Machine-learning estimates, not calculations

[surrogate r2SCAN+rVV10] CuAu(001) [P4/mmm] on top of SmSF(001) [P4/nmm] (remark: this method failed a lab check: work of separation): W_sep = 1.56 J/m^2
[surrogate r2SCAN+rVV10] yttrium monosilicide (111) [Cmcm] on top of rubidium sulfide (110) [Fm-3m] (remark: this method failed a lab check: work of separation): W_sep = 0.71 J/m^2
[surrogate r2SCAN+rVV10] Cmm2 V2MoO8(010) on P42/mnm RuIn3(101): W_sep = 1.64 J/m^2
[surrogate r2SCAN+rVV10] Ti2GaN(0001) [P6_3/mmc] on top of MgPd(110) [Pm-3m]: W_sep = 3.72 J/m^2
[surrogate r2SCAN+rVV10] P63/mmc Re(10-10) on P42/mnm IrO2(110): W_sep = 3.59 J/m^2